| compound | method | remark | predicted E_g including tail states [eV] |
|---|---|---|---|
| non-crystalline TaSiOxNy (Ta:Si = 64:36, O:N = 86:14) | ML-DFT (r2SCAN) | a learned potential made the glass | 2.93 |
| non-crystalline TeYOxNy (Te:Y = 76:24, O:N = 68:32) | ML-hybrid DFT (HSE06) | a learned potential made the glass | 2.80 |